Approximate values from a learned model for real and hypothetical materials (not simulated directly).

cubic Tl2MgO4 in No. 227, (100) surface; ML-DFT (r2SCAN); valence band maximum below the vacuum level 6.00 eV
amorphous W49Al29Si22 oxide; ML-r2SCAN+rVV10 (remark: a learned potential made the glass); Young's modulus 46.7 GPa
MnV2S6 in C2/m; ML-r2SCAN+rVV10; E_f -0.92 eV per atom
tetragonal Hg4Sb2Te in No. 122; ML-hybrid DFT (HSE06); estimated energy gap 0.00 eV
monoclinic V6W3Mo in No. 11; ML-DFT (PBEsol); shear modulus 59 GPa
Nb2Se3(10-1)/LaP(100) interface; ML-r2SCAN+rVV10 (remark: this method failed a lab check); separation work 0.61 J/m^2
GeS in Fm-3m; ML-r2SCAN+rVV10; shear modulus 56 GPa
cubic Ni8FeS8 in No. 225, (111) surface; ML-DFT (r2SCAN); E_vac − E_F 5.14 eV
cubic Ce6TaN8 in No. 225; ML-DFT (PBEsol); E_f -1.49 eV per atom
orthorhombic Tm6YO6N3 in No. 63, (100) surface, from the bulk band edges; ML-DFT (r2SCAN) (remark: 4f levels left out); valence band maximum below the vacuum level 3.74 eV
orthorhombic La2Cu5Al5 in No. 47; ML-DFT (r2SCAN); estimated energy gap 0.00 eV
cubic Na8TiSb4 in No. 227, Al on the Ti site (Al_{Ti}); an ML model of the study of a defect (r2SCAN+rVV10, against HSE06's band edges) (remark: further charges may be stable); mid-gap defect formation energy in the most favourable chemical-potential limit 0.36 eV
cobalt containing dissolved yttrium at 900 kelvin; ML-DFT (r2SCAN); grain boundary segregation free energy -1.48 eV
glassy La$_{0.53}$Ti$_{0.45}$Ta$_{0.02}$O$_{1.75}$; ML-r2SCAN with HSE06's shift (remark: a learned potential made the glass; this method failed a lab check); estimated Tauc gap 4.58 eV
orthorhombic K7Li9CuF20 in No. 43; ML-DFT (r2SCAN); direction-averaged phonon thermal conductivity of the isotopically pure crystal at 300 K from the Boltzmann transport equation with r2SCAN 0.97 W/(m K)
orthorhombic Y4InN2 in No. 63, (130) surface; ML-DFT (r2SCAN); surface energy σ 1.10 J/m^2
tetragonal Ga2SiTe in No. 115; ML-DFT (r2SCAN); electronic contribution to the dielectric constant from r2SCAN 12.4
non-crystalline germanium-silicon-selenium-sulfur (43 at.% Ge, 16 at.% Si, 27 at.% Se and 14 at.% S); an ML model of a learned potential; density 3.86 g/cm³
triclinic K2Mg2ZrF10 in No. 2, (011) surface; ML-DFT (r2SCAN); surface energy σ 0.42 J/m^2
MgS in F-43m, Sb on S's site, in the growth that favours it most; ML-r2SCAN+rVV10 with HSE06 band edges (remark: further charges may be stable); formation energy (E_F = E_g/2) 2.10 eV
hexagonal ScMg3Ga2 in No. 191; ML-DFT (r2SCAN); bulk modulus B_0 58 GPa
SrCa6Zn2Te9 in C2221; ML-r2SCAN and r2SCAN+rVV10; static ε_r 13.0
non-crystalline Mg24Al14.2Ta4.7O57.1; ML-DFT (r2SCAN) (remark: a learned potential made the glass); formation energy -2.96 eV per atom
hexagonal PbRhO3 in No. 194; ML-DFT (r2SCAN); unscreened plasma frequency 2.31 eV